A fitted model's guesses for materials that may not exist (not calculations):

Calculations on Mn on Nb's site in K3NbSe4 [Pnma] with ML-hybrid DFT (HSE06) (remark: further charges may be stable) yield a (0/−1) charge transition level above the VBM of 1.2 eV.
With ML-r2SCAN with HSE06 band edges, we obtain for Sn on Bi's site in Ba6Ca2Bi3AsSe2 [C2] (remark: further charges may be stable) a (0/−1) charge transition level above the VBM of 0.5 eV.
Calculations on O incorporated on the As sublattice (O_As) in tetragonal SnMgAs2 [I-42d, #122] with ML-r2SCAN+rVV10 with HSE06 band edges (remark: further charges may be stable) yield a (0/−1) charge transition level above the VBM of 0.7 eV.
With ML-hybrid DFT (HSE06), we obtain for F incorporated on the Se sublattice (F_Se) in orthorhombic AuGeSe3 [Pbcn, #60] (remark: further charges may be stable) a (0/−1) charge transition level above the VBM of 0.8 eV.